Estimated by a model fitted to DFT

According to estimated HSE06, a complex of Na on the Mg site and substitutional Sr on the Mg sublattice in rock-salt MgO has a binding energy (positive if they attract) (Fermi level at the conduction band's bottom) of 0.02 eV.
According to ML-HSE06, a complex of Mn on the Ga sublattice and Si on the Sb sublattice at nearest-neighbour separation in cubic GaSb (remark: shallow levels aren't counted) has a transition level below conduction band (0/-1) of 0.75 eV.
According to ML-predicted HSE06, a complex of a single Be interstitial and the Fe-on-Be substitution at nearest-neighbour separation in wurtzite BeO [P63mc] has an energy released by the reaction Fe_Be(-2) + Be_i(-2) → Fe_Be–Be_i(-4) of 0.18 eV.
According to ML-estimated HSE06, the Au_Si-Cu_i complex in silicon (remark: shallow levels aren't counted) has an energy of the +1/0 transition above the valence band top of 0.31 eV.
According to estimated HSE06, the Ga-on-Zr substitution immediately neighbouring an interstitial Na atom in m-ZrO2 has a binding energy (positive if they attract) (Fermi level at the conduction band's bottom) of 0.77 eV.
According to surrogate r2SCAN, N interstitial carrying total charge +1 in GaP [F-43m] (zinc-blende) has a migration energy of 1.47 eV.
According to ML-HSE06, Be replacing a Zn atom next to substitutional S on the Te sublattice in zinc-blende ZnTe has a complex binding energy, Be_Zn(0) + S_Te(0) → Be_Zn–S_Te(0) of 0.01 eV.
According to ML-predicted HSE06, Ni_i^+1 in 4H-SiC has a migration barrier of 1.65 eV.
At the ML-predicted HSE06 level, a complex of a germanium atom occupying a tungsten site and yttrium replacing a tungsten atom in 2H-WS2 (remark: shallow levels aren't counted) shows a transition level above valence band (0/-1) of 0.3 eV.
According to ML-estimated HSE06, a V_N vacancy beside I in place of one N atom in wurtzite GaN [P63mc] has an energy gain upon I_N(0) + v_N(+1) → I_N–v_N(+1) of 1.64 eV.
According to surrogate HSE06, Be on B's site next to Mo on B's site in h-BN [P63/mmc] has a neutral-state association energy of 3.89 eV.
According to ML-predicted HSE06, Ga on O's site next to Zr on Y's site in cubic Y2O3 [Ia-3] has a binding energy in the neutral charge state of 2.73 eV.